ML estimates for real and hypothetical materials (not simulated directly):

TeO2(101)–Na(110) interface
functional: ML-r²SCAN+rVV10 with HSE06 band edges
electron Schottky barrier: 1.05 eV

LaInO3(100)–Au(001) interface
functional: ML-r²SCAN+rVV10 with HSE06 band edges
electron Schottky barrier: 2.03 eV

Nb(110) on AlPO4(10−12) (berlinite structure)
functional: ML-r²SCAN+rVV10 with HSE06 band edges
electron Schottky barrier: 2.69 eV

Pt3Sn(111) on Sc2O3(110) (bixbyite structure)
functional: ML-r²SCAN+rVV10 with HSE06 band edges
electron Schottky barrier: 2.87 eV

CuZn(110) on Al2O3(01−12) (corundum structure)
functional: ML-r²SCAN+rVV10 with HSE06 band edges
electron Schottky barrier: 4.01 eV

BaWO4(001)–Zn(0001) interface
functional: ML-r²SCAN+rVV10 with HSE06 band edges
electron Schottky barrier: 2.00 eV

Ag(001) on LiYF4(112) (scheelite structure)
functional: ML-r²SCAN+rVV10 with HSE06 band edges
electron Schottky barrier: 3.87 eV

Li2O(111)–NiAl(110) interface
functional: ML-r²SCAN+rVV10 with HSE06 band edges
electron Schottky barrier: 5.34 eV

Sn(100) on Sr2TiO4(001) (K2NiF4 structure)
functional: ML-r²SCAN+rVV10 with HSE06 band edges
electron Schottky barrier: 0.33 eV

Ti(0001) on Si2N2O(110) (sinoite structure)
functional: ML-r²SCAN+rVV10 with HSE06 band edges
electron Schottky barrier: 3.30 eV

La-terminated La2SiO5(010)–Cu(001) interface
functional: ML-r²SCAN+rVV10 with HSE06 band edges
electron Schottky barrier: 2.33 eV

TeO2(100)–Bi(0001) interface
functional: ML-r²SCAN+rVV10 with HSE06 band edges
electron Schottky barrier: 1.74 eV

polar orthorhombic hafnia-type HfO2(110)–Re(0001) interface
functional: ML-r²SCAN+rVV10 with HSE06 band edges
electron Schottky barrier: 2.58 eV

MgTiO3(10−14)–Ni(001) interface
functional: ML-r²SCAN+rVV10 with HSE06 band edges
electron Schottky barrier: 1.23 eV

Al(001) on ZrO2(001) (tetragonal zirconia structure)
functional: ML-r²SCAN+rVV10 with HSE06 band edges
electron Schottky barrier: 0.86 eV

La2SiO5(100)–Os(0001) interface
functional: ML-r²SCAN+rVV10 with HSE06 band edges
electron Schottky barrier: 3.06 eV

AlF3(01−12)–Sb(0001) interface
functional: ML-r²SCAN+rVV10 with HSE06 band edges
electron Schottky barrier: 1.79 eV

La2O3(0001)–CoAl(110) interface
functional: ML-r²SCAN+rVV10 with HSE06 band edges
electron Schottky barrier: 2.11 eV

tetragonal zirconia-type ZrO2(001)–Cu(111) interface
functional: ML-r²SCAN+rVV10 with HSE06 band edges
electron Schottky barrier: 1.17 eV

Y2SiO5(001)–Pd(001) interface
functional: ML-r²SCAN+rVV10 with HSE06 band edges
electron Schottky barrier: 3.92 eV

Ir(001) on Si-ended La2SiO5(010) (X1 oxyorthosilicate structure)
functional: ML-r²SCAN+rVV10 with HSE06 band edges
electron Schottky barrier: 2.91 eV

Y2Si2O7(110)–Pd(001) interface
functional: ML-r²SCAN+rVV10 with HSE06 band edges
electron Schottky barrier: 3.06 eV

CuZn(110) on Li3PO4(010) (lithiophosphate structure)
functional: ML-r²SCAN+rVV10 with HSE06 band edges
electron Schottky barrier: 4.50 eV

LaPO4(010)–CuZn(110) interface
functional: ML-r²SCAN+rVV10 with HSE06 band edges
electron Schottky barrier: 3.58 eV